Machine-learning estimates for real and hypothetical materials.

With ML-r²SCAN with HSE06 band edges, we obtain for Hf5Sn3 on c-BN(001) (remark: this method failed a lab check) an electron barrier height of 3.0 eV.
With ML-r²SCAN+rVV10, we obtain for amorphous B24C76 (2.901 g/cc) (remark: a learned potential made the glass) a formation energy per atom of 0.5 eV/atom.
With ML-HSE06 with spin-orbit coupling where it matters, averaged at 300 K, we obtain for triclinic Ce2Rb3S12Tl3Y4 (P-1) an avg. mh* at the HSE06 level of 47 mₑ.
With ML-r²SCAN, we obtain for tetragonal Cl4MnS (I-4) a shear modulus of elasticity of 4.5 GPa.